Estimated by a model fitted to DFT

1. Nb3Te (110) (Pm-3n)/PdSb2 (110) (Pa-3) junction: surrogate r2SCAN+rVV10 ideal work of separation (W_sep) 3.6 J/m2
2. Pt (111) (Fm-3m)/AgGaS2 (103) (I-42d) junction: surrogate r2SCAN+rVV10 (remark: this method failed a lab check: work of separation) ideal work of separation (W_sep) 2.3 J/m2
3. Pd (111) (Fm-3m)/BiO2 (100) (C2/c) junction: surrogate r2SCAN+rVV10 (remark: this method failed a lab check: work of separation) ideal work of separation (W_sep) 0.98 J/m2
4. AlSb (110) (F-43m)/YCrO3 (100) (Pnma) junction: surrogate r2SCAN+rVV10 ideal work of separation (W_sep) 1.3 J/m2
5. Co (10-10) (P63/mmc)/ZrMo2 (110) (Fd-3m) junction: surrogate r2SCAN+rVV10 ideal work of separation (W_sep) 4.41 J/m2
6. AgLaOS (001) (P4/nmm)/Zn3P2 (001) (P42/nmc) junction: surrogate r2SCAN+rVV10 ideal work of separation (W_sep) 1.48 J/m2
7. Co2Si (100) (Pnma)/GeSe (001) (Pnma) junction: surrogate r2SCAN+rVV10 (remark: this method failed a lab check: work of separation) ideal work of separation (W_sep) 2.51 J/m2
8. V (100) (Im-3m)/CdSnAs2 (110) (I-42d) junction: surrogate r2SCAN+rVV10 (remark: this method failed a lab check: work of separation) ideal work of separation (W_sep) 2.86 J/m2
9. BeTe (111)B (F-43m)/Mg2Ge (111) (Fm-3m) junction: surrogate r2SCAN+rVV10 ideal work of separation (W_sep) 0.9 J/m2
10. Fd-3m Ge(110) on R-3m KSmS2(10-14): surrogate r2SCAN+rVV10 ideal work of separation (W_sep) 0.58 J/m2
11. RbSmSe2 (0001) (R-3m)/RbLuO2 (0001) (R-3m) junction: surrogate r2SCAN+rVV10 ideal work of separation (W_sep) 0.48 J/m2
12. Zr2Si (001) (I4/mcm)/Ca3AsN (100) (Pnma) junction: surrogate r2SCAN+rVV10 (remark: this method failed a lab check: work of separation) ideal work of separation (W_sep) 1.3 J/m2
13. Ca2Nb2O7 (110) (Fd-3m)/LiCl (100) (Fm-3m) junction: surrogate r2SCAN+rVV10 ideal work of separation (W_sep) 0.54 J/m2
14. TiAlN2 (001) (P4/mmm) [rock salt (100)]/PdAs2 (100) (Pa-3) junction: surrogate r2SCAN+rVV10 ideal work of separation (W_sep) 2.1 J/m2
15. YbIn (111) (Pm-3m)/AgI (111)B (F-43m) junction: surrogate r2SCAN+rVV10 (remark: this method failed a lab check: work of separation) ideal work of separation (W_sep) 1.09 J/m2
16. Ag (111) (Fm-3m)/Y5Ge3 (0001) (P63/mcm) junction: surrogate r2SCAN+rVV10 ideal work of separation (W_sep) 1.93 J/m2